Machine-learning estimates (not first-principles results):

With ML-r²SCAN, we obtain for Zr4RuCu3 [P4/mmm] a ΔE_f of -0.26 eV per atom.

Calculations on a-SiO₂/a-HfO₂ (oxide layer: 75% C + 25% Ag) with ML-r²SCAN (remark: a learned potential made the glass; this method failed a lab check; the HfO2 is largely crystalline) yield a threshold voltage shift ΔV_th of -0.987 V.

Calculations on a neutral O monovacancy (V_O) in ZnSc₂O₄ [Fd3̄m] (O-rich conditions) with ML-r²SCAN+U yield a ΔE_f of 6.00 eV.

Calculations on crystalline Zr3NbN4 on amorphous HfSiO4 with ML-r²SCAN (remark: a learned potential made the glass) yield an unrelaxed W_ad of 1.37 J m⁻².